ML estimates for possibly hypothetical materials (not first-principles results)

With ML-r2SCAN, we obtain for CeTaSi3 (space group I4mm, tetragonal) a G of 70 GPa.

With ML-r²SCAN+U, we obtain for Mg2CoMoO6 (space group Fm-3m, cubic) (temperature: 300 K) an isotope-pure lattice thermal conductivity (LTC) of 5 W/m-K.